Neural-network predictions.

ML-DFT (r2SCAN) run on Sn3Al2N (P4132), (211) surface finished: surface energy = 0.44 J/m²
ML-DFT (r2SCAN) run on (100) WRa₂O₅ surface (P2₁2₁2₁) finished: surface energy = 0.60 J/m²
ML-r²SCAN+rVV10 run on (100) Sr surface (Cmme) finished: surface energy = 0.41 J/m²
ML-DFT (r2SCAN) run on LaWN3 (Cm), (112) surface finished: surface energy = 1.34 J/m²
ML-DFT (r2SCAN) run on (211) Ca₅B₃N₆ surface (Im3̄m) finished: surface energy = 0.87 J/m²
ML-r²SCAN+rVV10 run on (111̄) AlBaH₄I surface (C2/m) finished: surface energy = 0.31 J/m²
ML-DFT (r2SCAN) run on (001) RuMnBaP₂ surface (P4/nmm) finished: surface energy = 0.65 J/m²
ML-DFT (r2SCAN) run on In2TeSe5 (P1), (010) surface finished: surface energy = 0.19 J/m²
ML-DFT (r2SCAN) run on (11̄0) Ge₆OsO₁₂ surface (P1̄) finished: surface energy = 0.47 J/m²
ML-DFT (r2SCAN) run on (110) Cs₂BiWO₈P surface (Ibca) finished: surface energy = 0.28 J/m²
ML-r²SCAN+rVV10 run on K3Fe8In3 (Immm), (100) surface finished: surface energy = 0.66 J/m²
ML-r²SCAN+rVV10 run on (100) PbFr₂Cl₆ surface (Fm3̄m) finished: surface energy = 0.20 J/m²
ML-DFT (r2SCAN) run on (110) Ca₃Y₃CoGe₂Pd₅ surface (Pm3̄m) finished: surface energy = 1.04 J/m²
ML-DFT (r2SCAN) run on Mg3Mo4Si2 (Amm2), (001) surface finished: surface energy = 0.86 J/m²
ML-r²SCAN+rVV10 run on C18H14O (P21), (001) surface finished: surface energy = 0.09 J/m²
ML-DFT (r2SCAN) run on (210) ScLaN₂ surface (Pna2₁) finished: surface energy = 1.21 J/m²